compound  space group  system  functional  result
Rh6Pd6Sn9In3Nb26 (101)  Fmm2, no. 42  -  an ML model of the study of adsorption in HSE06+D4 (starting from r2SCAN's structures)  CH3 adsorption energy (HSE06+D4) -0.34 eV
V3Nb14B5 (010)  Cmcm, no. 63  -  ML-RPBE  H adsorption energy (RPBE) -0.92 eV
Y2AlZn8Ga8  R3m  (0001) surface  an ML model of the study of adsorption in HSE06 (starting from r2SCAN+rVV10's structures)  HSE06-calculated oxygen adsorption energy ΔE_O -0.49 eV
NiK2Te2 (001)  P21/m, no. 11  -  an ML model of the study of adsorption in HSE06 (starting from r2SCAN's structures)  HSE06-calculated hydrogen adsorption energy ΔE_H 0.66 eV
SnGaMo (001)  Amm2, no. 38  -  an ML model of the study of adsorption in HSE06+D4 (starting from r2SCAN's structures)  H2O adsorption energy (HSE06+D4) -0.55 eV
Pt2Lu2O7 (111)  Fd-3m, no. 227  -  ML-RPBE  ΔE_OH* (RPBE) -0.05 eV
NiCo2Ge (100)  F-43m, no. 216  -  an ML model of the study of adsorption in HSE06 (starting from r2SCAN's structures)  HSE06-calculated chlorine adsorption energy ΔE_Cl -1.46 eV
Sc2TeP (010)  Cmcm, no. 63  -  an ML model of the study of adsorption in HSE06 (starting from r2SCAN's structures)  HSE06-calculated sulfur adsorption energy ΔE_S -0.77 eV
GaZnNi6 (112)  P4/mmm, no. 123  -  ML-r2SCAN meta-GGA  r²SCAN ΔE_ads(H) -0.82 eV
Hf3GeCo (001)  I4, no. 79  -  an ML model of the study of adsorption in HSE06+D4 (starting from r2SCAN+rVV10's structures)  energy of adsorption of hydrogen from D4-corrected HSE06 -1.22 eV
MnCa5P4 (112)  P-4m2, no. 115  -  ML-RPBE  H adsorption energy (RPBE) -0.01 eV
Cr15Te9As5Se6 (20-21)  P-6m2, no. 187  -  ML-RPBE  H adsorption energy (RPBE) -0.07 eV
Cr3Mn3TiSc5As12 (110)  P-42m, no. 111  -  ML-RPBE  N adsorption energy (RPBE) -0.06 eV
MoS2 (0001)  P63/mmc, no. 194  -  ML-RPBE  N adsorption energy (RPBE) 2.97 eV
Al7CrReIrPt2  Pn-3  (110) surface  ML-RPBE  O adsorption energy (RPBE) -1.33 eV
ordered Ta0.5Nb0.5B2 (10-11)  P6/mmm, no. 191  -  an ML model of the study of adsorption in HSE06 (starting from r2SCAN's structures)  HSE06-calculated nitrogen adsorption energy ΔE_N -0.92 eV
Pt3Pd12BeSb16 (10-10)  P-3m1, no. 164  -  ML-RPBE  H adsorption energy (RPBE) -0.07 eV
Se3IrC4 (001)  Immm, no. 71  -  an ML model of the study of adsorption in HSE06+D4 (starting from r2SCAN's structures)  energy of adsorption of hydrogen from D4-corrected HSE06 -0.15 eV
SnFe5 (0001)  P-3m1, no. 164  -  ML-RPBE  ΔE_OH* (RPBE) -0.21 eV
Y2PtSe4  P4/mmm  (110) surface  an ML model of the study of adsorption in HSE06+D4 (starting from r2SCAN's structures)  energy of adsorption of oxygen from D4-corrected HSE06 0.87 eV
ScLaSb2 (132)  Pmm2, no. 25  -  ML-RPBE  H adsorption energy (RPBE) 0.33 eV
Pt2Sn40Co14Sr7Ba (001)  Immm, no. 71  -  an ML model of the study of adsorption in HSE06 (starting from r2SCAN's structures)  HSE06-calculated sulfur adsorption energy ΔE_S -1.05 eV
Ba3YTa2Al12Ru6  P4/mmm  (110) surface  an ML model of the study of adsorption in HSE06 (starting from r2SCAN's structures)  HSE06-calculated hydrogen adsorption energy ΔE_H -0.91 eV
CaBaN (100)  C2/c, no. 15  -  ML-RPBE  ΔE_OH* (RPBE) -2.07 eV
In12NiSc4 (211)  Im-3m, no. 229  -  ML-RPBE  N adsorption energy (RPBE) -0.82 eV
ZrSi2 (101)  Fddd, no. 70  -  ML-RPBE  ΔE_CO* (RPBE) -0.95 eV
Al3Mg8 (001)  P-1, no. 2  -  an ML model of the study of adsorption in HSE06 (starting from r2SCAN's structures)  HSE06 adsorption energy of CO -0.54 eV
GaTcB (100)  Cmcm, no. 63  -  ML-RPBE  ΔE_OH* (RPBE) -0.39 eV
Mn2Sc2O7 (100)  Fd-3m, no. 227  -  ML-r2SCAN meta-GGA  ΔE_ads(NH3) at the r²SCAN level -1.68 eV
Ga2HgPt6La3 (113)  P4/mmm, no. 123  -  ML-RPBE  Cl adsorption energy (RPBE) -1.69 eV
Rb2K2ZrPo4  Pbcn  (100) surface  an ML model of the study of adsorption in HSE06+D4 (starting from r2SCAN's structures)  energy of adsorption of oxygen from D4-corrected HSE06 1.23 eV
BaRh2Sn2  I4/mmm  (211) surface  ML-RPBE  H adsorption energy (RPBE) -0.26 eV